Surrogate-model predictions

- α-Al2O3, As on the Al site paired with Si replacing an O atom: estimated HSE06 neutral complex dissociation energy 3.32 eV